Predictions of a model fitted to DFT for real and hypothetical materials (not first-principles results).

amorphous SiO2/HfO2 with an oxide layer of 75% Na and 25% Bi was studied in ML-r²SCAN (remark: a learned potential made the glass; this method failed a lab check; the HfO2 is largely crystalline), where its V_t shift equals -1.460 V.

Within ML-r²SCAN, amorphous SiO2/HfO2 with an oxide layer of 75% Ba and 25% Yb (remark: a learned potential made the glass; this method failed a lab check; the HfO2 is largely crystalline) is found to have a V_t shift of -1.164 V.

a-SiO₂/a-HfO₂ (oxide layer: 75% Cs + 25% Hg) was studied in ML-r²SCAN (remark: a learned potential made the glass; this method failed a lab check; the HfO2 is largely crystalline), where its V_t shift equals -1.995 V.

a-SiO₂/a-HfO₂ (oxide layer: 75% Ge + 25% Pa) was studied in ML-r²SCAN (remark: a learned potential made the glass; this method failed a lab check; the HfO2 is largely crystalline), where its V_t shift equals -0.129 V.

Within ML-r²SCAN, a-SiO₂/a-HfO₂ (oxide layer: 50% Mg + 50% Pm) (remark: a learned potential made the glass; this method failed a lab check; the HfO2 is largely crystalline) is found to have a V_t shift of -0.460 V.

amorphous SiO₂/HfO₂ with a mixed-oxide dipole layer (50% Mg, 50% Po, 10.9×10¹⁴ cations/cm²) was studied in ML-r²SCAN (remark: a learned potential made the glass; this method failed a lab check; the HfO2 is largely crystalline), where its V_t shift equals -0.691 V.

Within ML-r²SCAN, a-SiO₂/a-HfO₂ (oxide layer: 75% C + 25% Gd) (remark: a learned potential made the glass; this method failed a lab check; the HfO2 is largely crystalline) is found to have a V_t shift of -0.555 V.

a-SiO₂/a-HfO₂ (oxide layer: 50% Lu + 50% Ti) was studied in ML-r²SCAN (remark: a learned potential made the glass; this method failed a lab check; the HfO2 is largely crystalline), where its V_t shift equals -0.091 V.

Within ML-r²SCAN, a-SiO₂/a-HfO₂ (oxide layer: 75% B + 25% Ti) (remark: a learned potential made the glass; this method failed a lab check; the HfO2 is largely crystalline) is found to have a V_t shift of -0.097 V.

Within ML-r²SCAN, amorphous SiO2/HfO2 with an oxide layer of 75% Ca and 25% Li (remark: a learned potential made the glass; this method failed a lab check; the HfO2 is largely crystalline) is found to have a V_t shift of -0.874 V.

Within ML-r²SCAN, a-SiO₂/a-HfO₂ (oxide layer: 50% Pr + 50% Ca) (remark: a learned potential made the glass; this method failed a lab check; the HfO2 is largely crystalline) is found to have a V_t shift of -0.790 V.

a-SiO₂/a-HfO₂ (oxide layer: 50% La + 50% Sn) was studied in ML-r²SCAN (remark: a learned potential made the glass; this method failed a lab check; the HfO2 is largely crystalline), where its V_t shift equals -0.366 V.

Within ML-r²SCAN, a-SiO₂/a-HfO₂ (oxide layer: 75% Ti + 25% Tb) (remark: a learned potential made the glass; this method failed a lab check; the HfO2 is largely crystalline) is found to have a V_t shift of -0.130 V.

a-SiO₂/a-HfO₂ (oxide layer: 50% Ca + 50% Sc) was studied in ML-r²SCAN (remark: a learned potential made the glass; this method failed a lab check; the HfO2 is largely crystalline), where its V_t shift equals -0.524 V.

a-SiO₂/a-HfO₂ (oxide layer: 50% Be + 50% W) was studied in ML-r²SCAN (remark: a learned potential made the glass; this method failed a lab check; the HfO2 is largely crystalline), where its V_t shift equals 0.010 V.

Within ML-r²SCAN, a-SiO₂/a-HfO₂ (oxide layer: 75% Mg + 25% Sc) (remark: a learned potential made the glass; this method failed a lab check; the HfO2 is largely crystalline) is found to have a V_t shift of -0.312 V.

a-SiO₂/a-HfO₂ (oxide layer: 50% Al + 50% La) was studied in ML-r²SCAN (remark: a learned potential made the glass; this method failed a lab check; the HfO2 is largely crystalline), where its V_t shift equals -0.351 V.

Within ML-r²SCAN, a-SiO₂/a-HfO₂ (oxide layer: 75% Mg + 25% Zr) (remark: a learned potential made the glass; this method failed a lab check; the HfO2 is largely crystalline) is found to have a V_t shift of -0.279 V.

amorphous SiO2/HfO2 with an oxide layer of 50% Po and 50% Yb, at 10.9×10¹⁴ cations/cm² was studied in ML-r²SCAN (remark: a learned potential made the glass; this method failed a lab check; the HfO2 is largely crystalline), where its V_t shift equals -0.693 V.

Within ML-r²SCAN, amorphous SiO₂/HfO₂ with a mixed-oxide dipole layer (50% Ce, 50% Gd, 10.9×10¹⁴ cations/cm²) (remark: a learned potential made the glass; this method failed a lab check; the HfO2 is largely crystalline) is found to have a V_t shift of -0.475 V.

Within ML-r²SCAN, a-SiO₂/a-HfO₂ (oxide layer: 75% Ba + 25% U) (remark: a learned potential made the glass; this method failed a lab check; the HfO2 is largely crystalline) is found to have a V_t shift of -0.906 V.

amorphous SiO₂/HfO₂ with a mixed-oxide dipole layer (50% Rb, 50% La, 10.9×10¹⁴ cations/cm²) was studied in ML-r²SCAN (remark: a learned potential made the glass; this method failed a lab check; the HfO2 is largely crystalline), where its V_t shift equals -1.376 V.

Within ML-r²SCAN, a-SiO₂/a-HfO₂ (oxide layer: 50% Ac + 50% U) (remark: a learned potential made the glass; this method failed a lab check; the HfO2 is largely crystalline) is found to have a V_t shift of -0.335 V.

a-SiO₂/a-HfO₂ (oxide layer: 50% Bi + 50% In) was studied in ML-r²SCAN (remark: a learned potential made the glass; this method failed a lab check; the HfO2 is largely crystalline), where its V_t shift equals -0.465 V.